monoclinic In₂PbSb (C2/m); ML-r2SCAN+rVV10, from the Fermi surface; average unscreened plasma frequency 6.62 eV